Output of a DFT surrogate for materials that may not exist (not simulated directly).

Calculations on a (112) slab of orthorhombic CuKS$_{3}$Th [Cmcm] with ML-r2SCAN yield an ionization potential (IP) of 4.6 eV. With ML-r2SCAN+rVV10, we obtain for trigonal In$_{2}$Sn$_{2}$Sr [P-3m1] a modulus of elasticity in shear of 14 GPa. Calculations on a fcc Ni (100)/bcc Cr (110) junction with ML-r2SCAN+rVV10 (remark: this method failed a lab check) yield an ideal work of separation (W$_{sep}$) of 5.4 J/m^2. Calculations on rhombohedral Be$_{7}$Fe$_{2}$O$_{10}$ [R3m] with ML-r2SCAN+U yield a modulus of elasticity in shear of 117 GPa. With ML-HSE06, we obtain for monoclinic Ir$_{5}$Se$_{8}$ [C2/m] a predicted band gap of 0.0 eV. Calculations on amorphous Sn$_{0.85}$Ba$_{0.08}$Ta$_{0.07}$O$_{1.955}$ with ML-r2SCAN+rVV10 (remark: a learned potential made the glass) yield a density of 6.5 g cm⁻³. Calculations on cubic Ge$_{11}$La [Pm-3m] with ML-PBEsol yield a ΔH$_{f}$ of 0.0 eV atom⁻¹. Calculations on Ti$_{2}$AlN/AlN (0001) with ML-r2SCAN yield an interface energy per unit area of -0.5 J/m^2. With ML-r2SCAN+rVV10, we obtain for amorphous C77H12Si11 at 1.800 g/cm³ (remark: a learned potential made the glass) an energy of formation from the elements of 0.5 eV atom⁻¹. With ML-r2SCAN+rVV10, we obtain for C2221 Y3TaO7(110) on R-3c NdAlO3(11-20) (remark: this method failed a lab check) an ideal work of separation (W$_{sep}$) of 2.1 J/m^2. With an ML model of a dielectric-dependent hybrid + SOC, we obtain for PbTiO3/Sr0.5Pb0.5SnO3 on GdScO3(001) (remark: this method failed a lab check) a barrier height for holes going from PbTiO$_{3}$ to Sr$_{0.5}$Pb$_{0.5}$SnO$_{3}$ of 0.6 eV. With ML-r2SCAN+rVV10, we obtain for La(111) on TaN-ended Ta2N(10−11) (ε-Fe2N structure) (remark: this method failed a lab check) a separation work of 2.7 J/m^2. With ML-r2SCAN+rVV10, we obtain for orthorhombic Br$_{7}$IrPt [Pnma] a conduction-band effective mass of 1.9 m_e. With ML-HSE06, we obtain for monoclinic CoPa$_{4}$S$_{8}$ [C2/m] a predicted band gap of 0.0 eV. With ML-r2SCAN, we obtain for the (111) surface of MgP2 [P21/c] a surface energy σ of 0.7 J/m^2. With ML-RPBE, we obtain for the (201) surface of Tb-Pd-Sn compound Tb₂Pd₂Sn [P4/mbm] a RPBE E$_{ad}$(CH$_{3}$) of 0.7 eV.